Output of a DFT surrogate for materials that may not exist (not first-principles results):

We ran ML-r2SCAN+rVV10 on HgGa$_{2}$As$_{2}$ in C2/m and found that its reflectivity at 650 nm is 43.5 %.
We ran ML-r2SCAN on MgZrNiZn in F$\bar{4}$3m and found that its reflectivity at 650 nm is 45.3 %.
We ran ML-r2SCAN on La$_{3}$Sc$_{2}$TiIr$_{6}$C$_{3}$ in I$\bar{4}$m2 and found that its reflectivity at 650 nm is 50.2 %.
We ran ML-r2SCAN on Sr$_{2}$Pd$_{4}$In$_{3}$Al in P$\bar{4}$m2 and found that its reflectivity at 650 nm is 75.4 %.
We ran ML-r2SCAN on Hf$_{2}$IrPtN in P4/mmm and found that its reflectivity at 650 nm is 49.8 %.
We ran ML-r2SCAN on Nb6GaCu in Pm-3 and found that its reflectivity at 650 nm is 64.7 %.
When Zr2ScRh in P4/mmm is calculated with ML-r2SCAN, the reflectivity at 650 nm is 60.3 %.
We ran ML-r2SCAN on WAlSi in P3$_{2}$12 and found that its reflectivity at 650 nm is 44.0 %.
We ran ML-r2SCAN on La$_{8}$Y$_{7}$Al$_{8}$In$_{7}$Sn$_{2}$ in R$\bar{3}$m and found that its reflectivity at 650 nm is 57.3 %.
When Sr$_{2}$PtSn$_{2}$ in C2/m is calculated with ML-r2SCAN, the reflectivity at 650 nm is 42.7 %.
We ran ML-r2SCAN on Sr$_{2}$Pt$_{6}$SiB in R$\bar{3}$m and found that its reflectivity at 650 nm is 55.3 %.
We ran ML-r2SCAN on AlNi$_{3}$Ag$_{6}$Au$_{14}$ in Cm and found that its reflectivity at 650 nm is 70.6 %.
We ran ML-r2SCAN on Al$_{6}$Zn$_{2}$C in P$\bar{6}$2m and found that its reflectivity at 650 nm is 73.4 %.
When TiZnSi in P3$_{2}$12 is calculated with ML-r2SCAN, the reflectivity at 650 nm is 51.7 %.
When FeIr$_{2}$Al$_{3}$ in P4/mmm is calculated with ML-r2SCAN, the reflectivity at 650 nm is 48.9 %.
When HfAgZn4 in P4/mmm is calculated with ML-r2SCAN, the reflectivity at 650 nm is 59.2 %.
We ran ML-r2SCAN on BaMg$_{8}$In$_{3}$GaCu in P4/mmm and found that its reflectivity at 650 nm is 69.9 %.
When HfCuSiAs in P4/nmm is calculated with ML-r2SCAN, the reflectivity at 650 nm is 48.4 %.
We ran ML-r2SCAN on MgNiIn$_{4}$ in Cmcm and found that its reflectivity at 650 nm is 72.6 %.
When La$_{6}$ZnIn$_{2}$Ag$_{6}$ in R$\bar{3}$m is calculated with ML-r2SCAN, the reflectivity at 650 nm is 59.7 %.
When Y$_{6}$CrAs$_{3}$S$_{2}$ in C2/m is calculated with ML-r2SCAN, the reflectivity at 650 nm is 32.9 %.
We ran ML-r2SCAN on Rb3CuAs3 in C2/m and found that its reflectivity at 650 nm is 23.5 %.
We ran ML-r2SCAN on Ag4Sb4Y in P2/m and found that its reflectivity at 650 nm is 52.8 %.
We ran ML-r2SCAN on BaCa$_{2}$LaPt in P4/mmm and found that its reflectivity at 650 nm is 54.1 %.